In place of calculations or measurements, all entries below give a machine-learned model's estimate of what the named method would yield. Some random noise has been added.

In the ML-predicted r2SCAN description of PtGe on Si(111) with In on a host lattice site at the interface (remark: an idealized interface), the energy of segregation (dopant at the optimal interface site minus dopant in the semiconductor) is about -1.3 eV.
For the interfacial segregation energy of As substituting for Si at the interface of Sb (arsenic type) on Si(001) (remark: an idealized interface), ML-predicted r2SCAN yields -0.4 eV.
The ML-predicted r2SCAN value of the solute segregation energy (energy with the dopant at its preferred interface site less that with it in the semiconductor) for substitutional B placed at the Y5Ge3-on-Si(111) interface (remark: an idealized interface) is -0.7 eV.
The minimum segregation energy (interface minus semiconductor interior, at the most favourable site) for B at a site normally held by Si sitting between the NbGe2 film and the Si(111) surface (remark: an idealized interface), according to ML-predicted r2SCAN, is -1.1 eV.
